ML estimates for possibly hypothetical materials:

## orthorhombic LaYO3(100)/ζ-Fe2N-type W2C(010)
ML-r2SCAN+rVV10 results
shortest distance across the interface: 1.95 Å

## NaLiMg2In(PO4)3 [Iba2, orthorhombic]
ML-r2SCAN, of the electrons alone, at long wavelengths results
birefringence: 0.015

## Sn3OF5 [C2/m, monoclinic], at a temperature of 300 K
ML-r2SCAN+U results
lattice thermal conductivity (kL): 1.18 W/(m K)

## InAs/MgSeTe (Te content 25%) heterojunction grown on Zn0.25Cd0.75Se(001)
ML-HSE06 + SOC results
estimated bandgap of InAs: 0.334 eV

## C2H10BGa [P2_12_12_1, orthorhombic]
ML-r2SCAN+rVV10 results
energy difference between the first and second conduction bands: 0.00 eV

## Cu3Ag2PdI2Br12 [R-3, rhombohedral]
ML-r2SCAN+rVV10 results
spin polarisation P(EF): 1 %

## ZnTbAgS3 [C2/m, monoclinic]
ML-DD-r2SCANH results
remark: 4f levels left out
Eg^dir − Eg (DD-r2SCANH): 0.070 eV

## Y3RhCo2ZnIn2 [Amm2]
ML-r²SCAN results
reflectance (λ = 633 nm): 54.1 %

## SnAgAu2Ga2 [P-3m1, trigonal]
ML-r²SCAN results
reflectivity at the bottom of the spectral dip: 70.1 %

## Y2InAl2 [I4/m, tetragonal]
ML-r²SCAN results
N(EF): 0.579 per eV per atom

## AgAuMgSiSe4 [I-4, tetragonal], antisite Ag on the Mg sublattice, at the allowed chemical potentials that minimize its formation energy
ML-r2SCAN+rVV10 with HSE06 band edges results
remark: further charges may be stable
formation energy E_f of the defect with charge 0 for a Fermi level at the top of the valence band: 0.47 eV

## In2MgTiO6 [R3], at 300 K
ML-r2SCAN+U results
heat-capacity-weighted phonon–phonon linewidth in per cent of frequency: 2.13

## amorphous Al62Y31Si7 oxynitride with 32% N
ML-r2SCAN+rVV10 results
remark: a learned potential made the glass
average number of nearest neighbors per cation: 4.79

## Sr2YCu4Au8 [Cmmm, orthorhombic]
ML-r²SCAN results
vibrational free energy at 1000 K: -531 meV per atom

## Ca6Ga2As2Se5 [P6_3/mmc, hexagonal]
ML-r2SCAN+rVV10 results
S-wave velocity VS: 2.99 km s⁻¹

## Zr3Rh [Immm, orthorhombic]
ML-r²SCAN results
wavelength of the dip in reflectivity: 421 nm

## LaAl2F12 [P-1, triclinic]
ML-r2SCAN+rVV10 shifted to the HSE06 gap results
long-wavelength birefringence: 0.263

## P4/mmm SrNb4O6(001) on I41/amd Mg2NF(001)
ML-r2SCAN+rVV10 results
shortest distance across the interface: 2.07 Å

## CuTi19Lu20 [Imma, orthorhombic]
ML-r²SCAN results
Young's modulus: 98 GPa

## inverse perovskite K3AuO(110)/monoclinic HfS3(001) heterointerface
ML-r2SCAN+rVV10 with HSE06 band edges results
CBO (K3AuO relative to HfS3): 0.42 eV

## LaTh2ON3 [Pnma]
ML-r2SCAN+rVV10 shifted to the HSE06 gap results
n at 589 nm: 2.76

## Re(0001)/LaOBr(001)
ML-r2SCAN+rVV10 results
metal–substrate distance: 2.61 Å

## Sr5Fe4Se11 [Pmn2_1, orthorhombic]
ML-r2SCAN+rVV10 and HSE06 results
integrated IR intensity (strongest peak): 479 km/mol

## As2FeP4 [Fd-3m, cubic]
ML-r²SCAN results
zero-point energy correction: 48.6 meV per atom

## TiRh2Ge2 [I4/mmm, tetragonal]
ML-r²SCAN results
reflectance (λ = 550 nm): 52.0 %

## ThPd2Ge2 [Pmma, orthorhombic]
ML-r²SCAN results
bare Drude plasma energy: 3.94 eV

## Lu3Y5O12(1-11) surface [P1, triclinic]
ML-r²SCAN results
ESS − EV (filled surface states): 0.60 eV

## orthorhombic indium molybdate
ML-r²SCAN results
polaronic binding energy of a conduction electron: 322 meV

## Pa3Zn3Ir2F26 [P6_3mc, hexagonal]
ML-r2SCAN shifted to the HSE06 gap results
optical absorption edge at 10 μm⁻¹ (direct transitions only): 2.34 eV

## Sr3Zn3Sn4Au3 [C2/m]
ML-r²SCAN results
DOS at EF with SOC: 0.290 per eV per atom

## Ge3Te6Mo5Pd10 [Pmmm, orthorhombic]
ML-r²SCAN results
imaginary dielectric function ε2 (interband only) at 0.75 eV: 26.3

## CaCuZnAg2 [I-4m2, tetragonal]
ML-r²SCAN results
N(EF): 0.381 per eV per atom